Estimates, from a fitted model

# ML-estimated heat of formation [eV/at.]; ML-estimated Young modulus [GPa]; ML-estimated shear modulus [GPa]
Y11Ta3W2O28 | -3.55 198 77
Co<sub>5</sub>Pd<sub>6</sub> | -0.03 187 69
W<sub>2</sub>O | -0.60 293 116
Cs<sub>2</sub>SnP<sub>2</sub>Br<sub>16</sub> | -0.86 13.1 5.2
Mn4Pb | 0.05 110 42.5
Ga3Pt | -0.47 123 44.4
Sr<sub>2</sub>Pd | -0.44 29.5 11.1
Tm<sub>1.1374</sub>Sc<sub>0.0726</sub>Te<sub>2</sub> | -1.47 64 25.7
Ca<sub>6</sub>Fe | 0.05 23.6 9.7
K2CuGeBiF11 | -2.59 51 19.8
SiS | -0.59 51 20.8
Ga<sub>2</sub>Ni<sub>3</sub>Te<sub>2</sub>Se<sub>4</sub> | -0.47 64 24.0
Nd<sub>2</sub>Te<sub>3</sub>O<sub>12</sub> | -2.02 140 54
KHfI<sub>5</sub> | -1.21 13.9 5.4
KLu<sub>2</sub>NbWO<sub>9</sub> | -3.05 151 59
NiRh2O4 | -1.04 129 47.8